(111) GaPb3S4Br surface (Pnma), from the bulk band edges; ML-DFT-HSE06; VBM depth below vacuum: 6.0 eV
ZnCdSeS (Pca2_1), V_S⁰ defect, S-rich regime; ML-r2SCANh; formation energy: 3.2 eV